Estimated by a model fitted to DFT

ML-predicted HSE06 predicts that As on Si's site next to interstitial Na in 4H-SiC (remark: shallow levels aren't counted) has a transition level above valence band (+2/0) of 2.74 eV.